Estimated by a model fitted to DFT

We ran ML-estimated r2SCAN+rVV10 on a NbRu(111)/CaHBr(001) junction (remark: this method failed a lab check: work of separation) and found that its work of separation per unit area is 0.54 J/m2.

We ran ML-estimated r2SCAN+rVV10 on Ca(001) deposited on wurtzite-structured BeO(10−10) (remark: this method failed a lab check: a work of adhesion's change between two substrates) and found that its interface separation energy is 0.53 J/m2.

We ran ML-estimated r2SCAN+rVV10 on a BaMg2P2(10-11)/SrMg2N2(10-11) junction and found that its work of separation per unit area is 0.93 J/m2.

When a CoSi2(110)/TaN(10-10) (P-6m2) junction is calculated with ML-estimated r2SCAN+rVV10, the work of separation per unit area is 2.27 J/m2.

When a MgAl2C2(0001)/CaPtF6(01-12) junction is calculated with ML-estimated r2SCAN+rVV10, the work of separation per unit area is 2.01 J/m2.

We ran ML-estimated r2SCAN+rVV10 on a TaSb2(10-1)/ZnPtF6(01-12) junction (remark: this method failed a lab check: work of separation) and found that its work of separation per unit area is 0.66 J/m2.

When a TbTe(100)/ScGe2(010) junction is calculated with ML-estimated r2SCAN+rVV10, the work of separation per unit area is 1.32 J/m2.

When I4/mcm Zr2Si(101) on I-42d AgGaSe2(110) is calculated with ML-estimated r2SCAN+rVV10 (remark: this method failed a lab check: work of separation), the work of separation per unit area is 2.08 J/m2.

When a VTc(110)/Mg(0001) junction is calculated with ML-estimated r2SCAN+rVV10, the work of separation per unit area is 2.88 J/m2.

We ran ML-estimated r2SCAN+rVV10 on a KNdS2(0001)/Rb2TeCl6(100) junction and found that its work of separation per unit area is 0.51 J/m2.

When In(101) deposited on anti-CdI2-structured Ta2C(01−12) is calculated with ML-estimated r2SCAN+rVV10 (remark: this method has passed no lab check, and failed one on pairs that react), the interface separation energy is 2.76 J/m2.

We ran ML-estimated r2SCAN+rVV10 on P63/mmc Zr3Al3C5(0001) on P6/mmm LaGa2(0001) and found that its work of separation per unit area is 2.38 J/m2.